Estimates, from a fitted model

The tabulated ML-estimated elastic constant C44 of La0.04Pr1.96N0.92 is 20.2 GPa.